Estimated by a model fitted to DFT

{"compound": "monoclinic HfO2", "system": "Cd_Hf-La_Hf complex", "method": "estimated HSE06", "remark": "shallow levels aren't counted", "position of the -1/-3 level above the VBM [eV]": 1.7}
{"compound": "Al2O3", "space_group": "C2/m", "system": "-2 state of Ta_Al + V_Al complex, θ-phase", "method": "ML-HSE06", "hopping barrier for long-range diffusion [eV]": 2.97}
{"compound": "alpha-GaN", "system": "one Ga atom in an interstitial position and substitutional F on the N site on neighbouring sites", "method": "ML-HSE06", "remark": "shallow levels aren't counted", "transition level above valence band (0/-1) [eV]": 3.1}
{"compound": "AlN", "system": "interstitial B [+1], wurtzite", "method": "ML-r2SCAN", "migration energy [eV]": 1.25}
{"compound": "TiO2", "space_group": "I41/amd", "system": "Te_O–V_O complex in the +2 charge state, anatase", "method": "ML-r2SCAN", "migration enthalpy [eV]": 2.39}
{"compound": "B1 MgO", "system": "Ti on Mg's site next to Zn on Mg's site", "method": "ML-HSE06", "remark": "shallow levels aren't counted", "E(+1/0) − E_VBM [eV]": 4.97}
{"compound": "4H-SiC", "system": "Sn substituting for Si immediately neighbouring C at an interstitial site", "method": "surrogate HSE06", "remark": "shallow levels aren't counted", "location of ε(-1/-2) above the valence band edge [eV]": 2.84}
{"compound": "baddeleyite (ZrO2)", "system": "Ta_Zr substitution next to a Cu_i interstitial", "method": "ML-estimated HSE06", "defect-pair binding energy for Ta_Zr(+1) + Cu_i(+1) → Ta_Zr–Cu_i(+2) [eV]": -0.01}
{"compound": "β-Si3N4", "system": "B_Si substitutional defect as a nearest neighbour of Fe at an interstitial site", "method": "ML-HSE06", "remark": "shallow levels aren't counted", "transition level above valence band (+1/0) [eV]": 1.51}
{"compound": "SiGe, ordered as zinc blende (the real alloy is random)", "system": "nitrogen atom occupying a germanium site paired with a Ni_i interstitial", "method": "estimated HSE06", "complex binding energy, N_Ge(-1) + Ni_i(0) → N_Ge–Ni_i(-1) [eV]": 0.87}
{"compound": "β-Ga2O3", "system": "interstitial Fe next to an extra, interstitial Li atom", "method": "ML-estimated HSE06", "binding energy (positive if they attract) (Fermi level at mid-gap) [eV]": -0.32}
{"compound": "silicon", "system": "Pd_Si-Cl_i pair", "method": "surrogate HSE06", "binding energy (positive if they attract) (Pd_Si(-1) + Cl_i(0) → Pd_Si–Cl_i(-1)) [eV]": 1.34}
{"compound": "ZnSe", "space_group": "F-43m", "system": "Ta migration by the interstitial mechanism, zinc-blende, charge +1", "method": "surrogate HSE06", "migration barrier [eV]": 1.25}
{"compound": "bixbyite In2O3", "space_group": "Ia-3", "system": "complex of copper at an indium site and an oxygen atom at an interstitial site", "method": "surrogate HSE06", "defect-pair binding energy for Cu_In(0) + O_i(0) → Cu_In–O_i(0) [eV]": 1.41}
{"compound": "zinc-blende AlAs", "space_group": "F-43m", "system": "complex of Hf occupying one Al site and the Sn-on-Al substitution at nearest-neighbour separation", "method": "surrogate HSE06", "binding energy associated with Hf_Al(0) + Sn_Al(+1) + e⁻ → Hf_Al–Sn_Al(0) [eV]": 0.13}
{"compound": "BAs", "system": "Ca_int with charge +2, zinc-blende", "method": "surrogate r2SCAN", "migration barrier [eV]": 1.98}
{"compound": "zircon, ZrSiO4", "system": "N on the O site paired with a O vacancy with charge 0", "method": "surrogate r2SCAN", "migration barrier [eV]": 3.31}
{"compound": "2H-MoS2", "system": "complex of Cl substituting for S and an extra, interstitial Cu atom", "method": "ML-predicted HSE06", "binding energy (positive if they attract) (between neutral defects) [eV]": 0.46}
{"compound": "HfZrO4", "space_group": "Pc", "system": "one Zn atom in place of a host Zr atom as a nearest neighbour of Sc occupying one Hf site, an ordered alloy", "method": "ML-HSE06", "remark": "shallow levels aren't counted", "transition level above valence band (-1/-3) [eV]": 1.49}
{"compound": "alpha-quartz SiO2", "space_group": "P3221", "system": "nearest-neighbor pair of a Na interstitial and an As atom occupying a Si site", "method": "surrogate HSE06", "stabilization energy of the pair in As_Si(+1) + Na_i(+1) → As_Si–Na_i(+2) [eV]": -1.27}
{"compound": "zinc-blende InP", "system": "Cr in interstitial configuration [+2]", "method": "ML-estimated r2SCAN", "energy barrier for diffusion (excluding formation) [eV]": 1.03}
{"compound": "diamond", "system": "Li interstitial next to an extra, interstitial Ni atom", "method": "estimated HSE06", "binding energy associated with Li_i(+1) + Ni_i(+1) → Li_i–Ni_i(+2) [eV]": -0.71}
{"compound": "zinc-blende GaP", "system": "single W atom replacing Ga next to a single F atom replacing P", "method": "estimated HSE06", "binding energy (positive if they attract) (between neutral defects) [eV]": 1.23}
{"compound": "germanium", "system": "Ga_Ge-Cr_i pair", "method": "surrogate HSE06", "fixed-charge binding energy (q = 0) [eV]": 0.51}
{"compound": "ZB GaAs", "system": "Sn-on-Ga substitution as a nearest neighbour of the Se-on-As substitution", "method": "ML-predicted HSE06", "remark": "shallow levels aren't counted", "transition level above valence band (+2/0) [eV]": 1.03}
{"compound": "fluorite CaF2", "system": "nearest-neighbour pair of the Na_Ca substitutional defect and Lu substituting for Ca", "method": "ML-estimated HSE06", "binding energy (attraction positive) for Lu_Ca(-1) + Na_Ca(-1) → Lu_Ca–Na_Ca(-2) [eV]": -0.27}
{"compound": "SnO2", "space_group": "P42/mnm", "system": "In migration by the interstitial mechanism, rutile, charge +1", "method": "estimated r2SCAN", "migration enthalpy [eV]": 0.59}